A fitted model's guesses (not calculations)

When KCuTe (P2$_1$/m, no. 11) is calculated with ML-r²SCAN+rVV10, the bulk modulus is 26.5 GPa.
When GaCrSe$_3$ (Pnma, no. 62) is calculated with ML-r²SCAN, the mean electron effective mass is 2.57 m_e.
We ran an ML model of the study of adsorption in HSE06+D4 (starting from r²SCAN's structures) on the (0 0 1) face of MnW (Pmmm, no. 47) and found that its adsorption energy of F by HSE06+D4 is -1.56 eV.
When RbAgHfSeS$_2$ (P-1, no. 2) is calculated with ML-r²SCAN+rVV10, the mean electron effective mass is 0.96 m_e.